Machine-learning estimates, not calculations

ML-predicted r2SCAN+rVV10 predicts that a cubic Cu3Au(111)/rhombohedral Ba3Nb2O8(0001) stack (remark: this method failed a lab check: work of separation) has an ideal work of separation (W_sep) of 0.45 J m⁻².
ML-predicted r2SCAN+rVV10 gives P63mc ZnS(0001)B on Pm-3m PbTiO3(100) an ideal work of separation (W_sep) of 0.5 J m⁻².
ML-predicted r2SCAN+rVV10 gives F-43m DyNiSb(110) on Immm Na2PtO2(001) an ideal work of separation (W_sep) of 1.24 J m⁻².
ML-predicted r2SCAN+rVV10 gives a cubic V3Sn(100)/hexagonal Ti5Si3(10-10) stack an ideal work of separation (W_sep) of 4.19 J m⁻².
ML-predicted r2SCAN+rVV10 gives a cubic Y2C3(110)/cubic Ir(111) stack an ideal work of separation (W_sep) of 3.46 J m⁻².
ML-predicted r2SCAN+rVV10 gives P4/nmm PaAs2(001) on I-42m Cu2CdGeSe4(001) (remark: this method failed a lab check: work of separation) an ideal work of separation (W_sep) of 1.17 J m⁻².
ML-predicted r2SCAN+rVV10 predicts that P63/mmc K3Sb(10-10) on P-4m2 AlInAs2(100) [zincblende (110)] has an ideal work of separation (W_sep) of 0.42 J m⁻².
ML-predicted r2SCAN+rVV10 gives an orthorhombic Ni2Si(100)/W(100) (Pm-3n) stack an ideal work of separation (W_sep) of 5.3 J m⁻².
ML-predicted r2SCAN+rVV10 gives a cubic HfIr3(100)/tetragonal Mo2N(001) stack an ideal work of separation (W_sep) of 4.5 J m⁻².
ML-predicted r2SCAN+rVV10 predicts that P63/mcm Hf5Ge3(10-10) on Pnma Ir2Si(001) has an ideal work of separation (W_sep) of 4.84 J m⁻².
ML-predicted r2SCAN+rVV10 gives a hexagonal LaGa2(10-11)/cubic PbTe(111) stack (remark: this method failed a lab check: work of separation) an ideal work of separation (W_sep) of 0.92 J m⁻².
ML-predicted r2SCAN+rVV10 gives a tetragonal Ta2Ni(211)/rhombohedral RbSmO2(10-14) stack (remark: this method failed a lab check: work of separation) an ideal work of separation (W_sep) of 1.54 J m⁻².
ML-predicted r2SCAN+rVV10 predicts that Pm-3m LiTl(100) on C2/c ZnSiO3(110) (remark: this method failed a lab check: work of separation) has an ideal work of separation (W_sep) of 1.62 J m⁻².
ML-predicted r2SCAN+rVV10 predicts that a tetragonal MgGeAs2(001)/tetragonal Ba2SnO4(001) stack has an ideal work of separation (W_sep) of 1.02 J m⁻².
ML-predicted r2SCAN+rVV10 gives a cubic PrHg(100)/tetragonal Zr2Ni(211) stack an ideal work of separation (W_sep) of 2.82 J m⁻².
ML-predicted r2SCAN+rVV10 predicts that a cubic MgAl2O4(100)/cubic Si(110) stack has an ideal work of separation (W_sep) of 2.37 J m⁻².
ML-predicted r2SCAN+rVV10 predicts that a Bi(0001)/WSi2(001) stack (remark: this method has passed no lab check, and failed one on pairs that react) has a separation work of 1.03 J m⁻².
ML-predicted r2SCAN+rVV10 gives a monoclinic TaSe3(001)/orthorhombic YScO3(110) stack (remark: this method failed a lab check: work of separation) an ideal work of separation (W_sep) of 0.54 J m⁻².
ML-predicted r2SCAN+rVV10 gives a monoclinic Ga2Se3(010)/cubic SrN2O6(110) stack an ideal work of separation (W_sep) of 0.36 J m⁻².
ML-predicted r2SCAN+rVV10 predicts that a rhombohedral PtCoO2(0001)/cubic Cr(111) stack has an ideal work of separation (W_sep) of 5.62 J m⁻².
ML-predicted r2SCAN+rVV10 predicts that a Ni(111)/Si-terminated Ti3SiC2(0001) stack (remark: this method has passed no lab check, and failed one on pairs that react) has a separation work of 4.8 J m⁻².
ML-predicted r2SCAN+rVV10 predicts that a tetragonal SnO2(101)/orthorhombic InSbS3(001) stack has an ideal work of separation (W_sep) of 0.68 J m⁻².
ML-predicted r2SCAN+rVV10 predicts that a cubic PbTe(100)/orthorhombic AlInN2(010) [wurtzite (10-10)] stack has an ideal work of separation (W_sep) of 0.97 J m⁻².
ML-predicted r2SCAN+rVV10 predicts that Cr(110) on N-ended Ti3AlN(111) (antiperovskite structure) (remark: this method has passed no lab check, and failed one on pairs that react) has a separation work of 4.13 J m⁻².
ML-predicted r2SCAN+rVV10 predicts that Mg(0001) on BeAl2O4(101) (olivine structure) (remark: this method failed a lab check: a work of adhesion's change between two substrates) has a separation work of 1.25 J m⁻².
ML-predicted r2SCAN+rVV10 predicts that an orthorhombic BaAg2(011)/cubic NdSe(100) stack has an ideal work of separation (W_sep) of 0.72 J m⁻².
ML-predicted r2SCAN+rVV10 predicts that a tetragonal CoPt(100)/cubic HoRh(110) stack has an ideal work of separation (W_sep) of 4.03 J m⁻².
ML-predicted r2SCAN+rVV10 gives an orthorhombic RbO(011)/tetragonal InGaP2(112) [zincblende (110)] stack an ideal work of separation (W_sep) of 0.3 J m⁻².
ML-predicted r2SCAN+rVV10 predicts that a cubic NdPt2(100)/cubic Rh2P(100) stack has an ideal work of separation (W_sep) of 3.87 J m⁻².
ML-predicted r2SCAN+rVV10 gives P6/mmm LaGa2(0001) on Fm-3m ScB12(100) an ideal work of separation (W_sep) of 2.99 J m⁻².
ML-predicted r2SCAN+rVV10 predicts that a tetragonal Zr2Si(211)/hexagonal Tm(10-10) stack has an ideal work of separation (W_sep) of 2.75 J m⁻².
ML-predicted r2SCAN+rVV10 predicts that a cubic ThN(100)/tetragonal Cr5B3(001) stack has an ideal work of separation (W_sep) of 3.67 J m⁻².